Surrogate-model predictions

- wurtzite GaN, Cl_N-Sc_Ga complex: surrogate HSE06 binding energy when E_F lies at mid-gap 0.18 eV
- 4H-SiC, nearest-neighbour configuration of the Be_Si substitutional defect and one N atom in an interstitial position: ML-estimated HSE06 binding energy for Be_Si(-1) + N_i(+1) → Be_Si–N_i(0) 2.85 eV